amorphous Si37Ba37B26 oxide / ML-r2SCAN+rVV10 (remark: a learned potential made the glass) / formation energy -3.04 eV/atom
glassy magnesium scandium oxynitride (Sc/(Mg+Sc) = 0.11, N/(N+O) = 0.3) / ML-r2SCAN+rVV10 (remark: a learned potential made the glass) / formation energy -2.20 eV/atom
glassy Mg0.53Si0.47O1.47 / ML-r2SCAN+rVV10 (remark: a learned potential made the glass) / formation energy -2.99 eV/atom
glassy Si0.63Ti0.21Ca0.16O1.84 / ML-r2SCAN+rVV10 (remark: a learned potential made the glass) / formation energy -3.11 eV/atom
amorphous Sn47In29Zn24 oxide / ML-r2SCAN+rVV10 (remark: a learned potential made the glass) / formation energy -1.73 eV/atom
non-crystalline W (3.289 g/cc) / ML-r2SCAN+rVV10 (remark: a learned potential made the glass) / formation energy 0.53 eV/atom
amorphous Hf62Zr20Ta9Si9 oxide / ML-r2SCAN+rVV10 (remark: a learned potential made the glass) / formation energy -3.58 eV/atom
glassy As0.47Se0.32Te0.21 / ML-r2SCAN+rVV10 (remark: a learned potential made the glass) / formation energy 0.04 eV/atom
glassy Ga0.52Ge0.27Se0.21 / ML-r2SCAN+rVV10 (remark: a learned potential made the glass) / formation energy -0.10 eV/atom
glassy As0.31Se0.28Te0.27Ti0.14 / ML-r2SCAN+rVV10 (remark: a learned potential made the glass) / formation energy -0.23 eV/atom
glassy Ba0.7Ti0.11Al0.1Zr0.09O1.25 / ML-r2SCAN+rVV10 (remark: a learned potential made the glass) / formation energy -3.18 eV/atom
amorphous H32Si37Al25C6 at 2.195 g/cm³ / ML-r2SCAN+rVV10 (remark: a learned potential made the glass) / formation energy 0.07 eV/atom
glassy Te0.86Se0.1Sn0.04 / ML-r2SCAN+rVV10 (remark: a learned potential made the glass) / formation energy 0.09 eV/atom
amorphous germanium aluminum oxide (Al/(Ge+Al) = 0.12) / ML-r2SCAN+rVV10 (remark: a learned potential made the glass) / formation energy -1.86 eV/atom
glassy Se-In (25 at.% In, balance Se) / ML-r2SCAN+rVV10 (remark: a learned potential made the glass) / formation energy -0.31 eV/atom
amorphous Ta58Si42 / ML-r2SCAN (remark: a learned potential made the glass) / formation energy -0.30 eV/atom